Surrogate-model predictions

crystal & space group & system & functional & remark & result \\
\hline
zinc-blende GaAs & F-43m & Ca on Ga's site next to interstitial C & ML-HSE06 & shallow levels aren't counted & transition level above valence band (+1/0) 0.38 eV \\
A-La$_{2}$O$_{3}$ & - & (Lu$_{La}$ + Be$_{i}$) complex & ML-HSE06 & shallow levels aren't counted & transition level above valence band (+2/0) 4.02 eV \\
wurtzite AlN & P63mc & interstitial Cl next to interstitial N & ML-estimated HSE06 & shallow levels aren't counted & transition level above valence band (0/-2) 4.05 eV \\
HfO$_{2}$ & Pca2$_{1}$ & (Cd$_{Hf}$ + Ni$_{i}$) complex & ML-HSE06 & shallow levels aren't counted & transition level above valence band (+3/+2) 0.42 eV \\